Values estimated by a neural network for materials that may not exist (not calculations)

Task: estimate the ML-r2SCAN result for La3Pd4Al intermetallic [No. 139].
Answer: imaginary part of the dielectric constant due to interband transitions at 0.75 eV 45.2

Task: estimate the ML-r2SCAN result for ScAg5Pd2 intermetallic [No. 71].
Answer: imaginary part of the dielectric constant due to interband transitions at 0.75 eV 44.0

Task: estimate the ML-r2SCAN result for CeCd2 [Fd-3m].
Answer: imaginary part of the dielectric constant due to interband transitions at 0.75 eV 58

Task: estimate the ML-r2SCAN result for hafnium zirconium carbide (Hf2ZrC3) [No. 164].
Answer: imaginary part of the dielectric constant due to interband transitions at 0.75 eV 29.3

Task: estimate the ML-r2SCAN result for NiIr4MgAl2 intermetallic [No. 123].
Answer: imaginary part of the dielectric constant due to interband transitions at 0.75 eV 24.0

Task: estimate the ML-r2SCAN result for Zr2Sc5SbTe6Se [P-3m1].
Answer: imaginary part of the dielectric constant due to interband transitions at 0.75 eV 21.7

Task: estimate the ML-r²SCAN+rVV10 result for LaPS [No. 139].
Answer: imaginary part of the dielectric constant due to interband transitions at 0.75 eV 1.98

Task: estimate the ML-r2SCAN result for V4SiC3 [No. 194].
Answer: imaginary part of the dielectric constant due to interband transitions at 0.75 eV 48.0

Q: What does ML-r²SCAN+rVV10 give for yttrium silver silicide (Y2AgSi3) [No. 139]?
A: The imaginary part of the dielectric constant due to interband transitions at 0.75 eV is 29.0.

Q: What does ML-r2SCAN give for Hf4Mn6Sb6Pt3Pb2C3 [No. 225]?
A: The imaginary part of the dielectric constant due to interband transitions at 0.75 eV is 34.7.

Q: What does ML-r2SCAN give for La2Al2In2Te2Pt [No. 6]?
A: The imaginary part of the dielectric constant due to interband transitions at 0.75 eV is 21.8.

Task: estimate the ML-r2SCAN result for Zn8PtIn5 [I-4m2].
Answer: imaginary part of the dielectric constant due to interband transitions at 0.75 eV 112

Task: estimate the ML-r2SCAN result for YTaAg [P4/nmm].
Answer: imaginary part of the dielectric constant due to interband transitions at 0.75 eV 30.7

Task: estimate the ML-r2SCAN result for ScPtGeGa2 [No. 107].
Answer: imaginary part of the dielectric constant due to interband transitions at 0.75 eV 32.2

Task: estimate the ML-r2SCAN result for silver gold silicide (AgAuSi) [No. 69].
Answer: imaginary part of the dielectric constant due to interband transitions at 0.75 eV 26.1

Task: estimate the ML-r2SCAN result for Sc2RuAg2 intermetallic [No. 139].
Answer: imaginary part of the dielectric constant due to interband transitions at 0.75 eV 38.0

Task: estimate the ML-r2SCAN result for CaNiAl6 intermetallic [No. 123].
Answer: imaginary part of the dielectric constant due to interband transitions at 0.75 eV 37.1

Q: What does ML-r2SCAN give for V4Rh3Zn intermetallic [No. 139]?
A: The imaginary part of the dielectric constant due to interband transitions at 0.75 eV is 66.

Task: estimate the ML-r2SCAN result for Sr4Mg3Zn3P4Au4 [P3m1].
Answer: imaginary part of the dielectric constant due to interband transitions at 0.75 eV 6.8

Task: estimate the ML-r2SCAN result for V11In3Pt2 [R-3m].
Answer: imaginary part of the dielectric constant due to interband transitions at 0.75 eV 50.5

Task: estimate the ML-r2SCAN result for Ti4PdBi [C2/m].
Answer: imaginary part of the dielectric constant due to interband transitions at 0.75 eV 43.8

Task: estimate the ML-r2SCAN result for aluminum silver antimonide (Al4AgSb) [No. 12].
Answer: imaginary part of the dielectric constant due to interband transitions at 0.75 eV 89

Task: estimate the ML-r2SCAN result for Y2Sc2Si2Sn5 [Ibam].
Answer: imaginary part of the dielectric constant due to interband transitions at 0.75 eV 45.8

Task: estimate the ML-r2SCAN result for strontium silicide (Sr4Si3) [No. 166].
Answer: imaginary part of the dielectric constant due to interband transitions at 0.75 eV 7.4